amorphous Te65B35 oxide by ML-DFT (r2SCAN) (remark: a learned potential made the glass) => static dielectric constant 16.1
melt-quenched amorphous In0.71Hf0.16Zn0.13O1.51 by ML-DFT (r2SCAN) (remark: a learned potential made the glass) => static dielectric constant 16.8
melt-quenched amorphous Y0.64Zn0.36O1.32 by ML-DFT (r2SCAN) (remark: a learned potential made the glass) => static dielectric constant 17.2
melt-quenched amorphous silicon magnesium oxynitride (Mg/(Si+Mg) = 0.29, N/(N+O) = 0.47) by ML-DFT (r2SCAN) (remark: a learned potential made the glass) => static dielectric constant 8.1
amorphous C30Si24N23B23 at 2.286 g/cm³ by ML-DFT (r2SCAN) (remark: a learned potential made the glass) => static dielectric constant 9.5
amorphous In54B38Mo8 oxide by ML-DFT (r2SCAN) (remark: a learned potential made the glass) => static dielectric constant 11.9
melt-quenched amorphous Sr0.21B0.54N0.25 (2.744 g/cc) by ML-DFT (r2SCAN) (remark: a learned potential made the glass) => static dielectric constant 12.9
melt-quenched amorphous Sr0.43Ga0.2Si0.19Ba0.18O1.29 by ML-DFT (r2SCAN) (remark: a learned potential made the glass) => static dielectric constant 12.1